ML-r2SCAN meta-GGA gives Co2Ni5Sb2 (C2/m) a degree of spin polarization of the current of 61 %. ML-r2SCAN meta-GGA gives Mn2In3Ga (P-3m1) a degree of spin polarization of the current of 44 %. ML-r2SCAN meta-GGA predicts that SrNi12B6 (R-3m) has a degree of spin polarization of the current of 14 %. ML-r2SCAN meta-GGA gives Co2NiGe2 (Pmma) a degree of spin polarization of the current of 9 %.